Machine-learning estimates, not calculations

Formula  Space group  Case  Functional  Remark  Result
AlAs  -  pair made of a H interstitial and a Cl-on-As substitution (H_i–Cl_As)  surrogate HSE  shallow levels aren't counted  charge-state transition level (+/3+) under the CBM 2.08 eV
zinc-blende ZnS  F-43m  As on Zn's site next to a vacancy of Zn  surrogate HSE  shallow levels aren't counted  charge-state transition level (2−/−) under the CBM 0.4 eV
α-quartz GeO2  -  pair made of a Li interstitial and a Sr-on-Ge substitution (Li_i–Sr_Ge)  ML-predicted HSE  shallow levels aren't counted  donor ionization energy (0/+) 3.87 eV
sinoite (Si2N2O)  -  pair made of N on the Si site and a Mg-on-Si substitution (N_Si–Mg_Si)  ML-predicted HSE  shallow levels aren't counted  charge-state transition level (+/2+) under the CBM 6.6 eV
cubic Sc2O3  Ia-3  W on Sc's site next to Zr on Sc's site  ML-estimated HSE  shallow levels aren't counted  charge-state transition level (−/0) under the CBM 0.63 eV
monoclinic ZrO2  -  pair made of a vacant O site and a Zn-on-Zr substitution (Va_O–Zn_Zr)  ML-predicted HSE  shallow levels aren't counted  charge-state transition level (0/2+) under the CBM 4.32 eV
hafnon (HfSiO4)  -  pair made of a Sc-on-Si substitution and a Nb-on-Hf substitution (Sc_Si–Nb_Hf)  surrogate HSE  shallow levels aren't counted  charge-state transition level (+/2+) under the CBM 7.16 eV